Compound  Symmetry  System  Theory  Remark  Result
M'-type dysprosium tantalate  -  -  ML-r2SCAN  -  average electron effective mass 1.8 m_0
amorphous La0.9Mg0.1O1.45 on GaN  -  -  ML-r2SCAN with hybrid band edges  a learned potential made the glass; this method failed a lab check  CBM of La$_{0.9}$Mg$_{0.1}$O$_{1.45}$ relative to GaN 1.7 eV
GaSb$_{0.75}$P$_{0.25}$/AlSb$_{0.9375}$As$_{0.0625}$ heterostructure, (110) orientation, at the in-plane lattice constant of InP  -  -  ML-HSE06 with spin–orbit coupling  this method failed a lab check  CBM of AlAs$_{0.0625}$Sb$_{0.9375}$ relative to GaP$_{0.25}$Sb$_{0.75}$ 0.0 eV
Rb2Y2PaS6  C2/m  -  ML-r2SCAN+rVV10  -  average electron effective mass 1.4 m_0
magnesium indium boride Mg$_8$In$_4$B  Fd-3m  -  ML-r2SCAN  -  mean linear CTE at 300 K 19 ×10⁻⁶ K⁻¹
V4W4Mo3  C2/m  -  ML-r2SCAN  -  predicted bandgap energy 0.0 eV
amorphous Hf0.49Si0.31B0.2O0.97N0.62  -  -  ML-r2SCAN+rVV10  a learned potential made the glass  dens. 6.4 g/cc
SiSbSe glass (atomic ratio Si:Sb:Se = 43:44:13)  -  -  ML-r2SCAN+rVV10  a learned potential made the glass  dens. 4.6 g/cc
platinum rhodium selenide Pt$_2$RhSe$_6$  C2/m  -  ML-r2SCAN+rVV10  -  Drude plasma frequency 2.3 eV
sodium bismuth oxide Na$_2$BiO$_4$  P-1  -  ML-r2SCAN  -  predicted bandgap energy 1.5 eV
bilayer RhTe  -  -  ML-r2SCAN+rVV10  this method failed a lab check  separation work 0.69 J/m^2
yttrium scandium oxide YSc$_3$O$_6$  P2$_1$/m  N substituting for O (N$_\text{O}$)  ML-r2SCAN with HSE06 band edges  further charges may be stable  (0/1-) level relative to the valence band maximum 1.8 eV
amorphous Si9Ge2Te58Se31  -  -  ML-r2SCAN+D3  a learned potential made the glass  predicted bandgap energy with band tails omitted 1.1 eV
BCl glass (atomic ratio B:Cl = 52:48, density 2.236 g/cm³)  -  -  ML-r2SCAN+rVV10  a learned potential made the glass  E-modulus 84 GPa
Au(110)/1L-ZrSe$_3$ contact  -  -  ML-r2SCAN+rVV10  -  unrelaxed W$_{sep}$ 1.1 J/m^2
AgZn3InTe5  P21  (10-2) surface  ML-r2SCAN  -  γ$_{surf}$ 0.3 J/m^2